These calculated values have been blurred a little, so none is exact

Compound, Symmetry, System, Functional, [0 0 1] migration barrier [eV]
HfO2, Pca21, "O-vacancy-assisted migration of O-site C, polar orthorhombic, neutral charge state", approximate r²SCAN, 1.62